Estimates for ideal, clean interfaces

R-3c Ti2O3(0001) on top of R-3m As(0001) by ML-estimated r²SCAN+rVV10 => work of separation (WoS) 1.28 J/m²